(111)-oriented HfAu surface in No. 221; ML-r²SCAN; E_vac − E_F: 3.86 eV
K3MnCd2Cu3Te6 in No. 62, tellurium-on-cadmium antisite, defect formation energy minimized over growth conditions; ML-r²SCAN+rVV10 with HSE06 band edges (remark: further charges may be stable); energy of defect formation with the Fermi level at the gap centre: 1.26 eV